C8H5NOS2 in Pna21, interstitial N
functional: ML-r²SCAN with HSE06 band edges
remark: further charges may be stable
(+1/0) thermodynamic transition level above the valence band edge: 0.62 eV

Ba3P4(110) contacted by Mo2GaC(0001)
functional: ML-r²SCAN+rVV10 with HSE06 band edges
remark: this method failed a lab check
electron injection barrier: 0.40 eV

CoNi8Cu2 in C2/m
functional: ML-r2SCAN
formation energy per atom: 0.03 eV per atom

Pd3Pt2Be4 in #139
functional: ML-r2SCAN
formation energy per atom: -0.65 eV per atom